Task: estimate the ML-r²SCAN+rVV10 result for La₅ZrAs₄ in R3̄m (remark: probably metallic, and in good metals electrons carry most of the heat).
Answer: minimum lattice thermal conductivity 0.49 W/(m·K)